Estimates for ideal, clean interfaces

- ScAl3(100)/NaCl(100) stack: surrogate r2SCAN+rVV10 (remark: this method failed a lab check: work of separation) ideal work of separation (W_sep) 0.6 J/m^2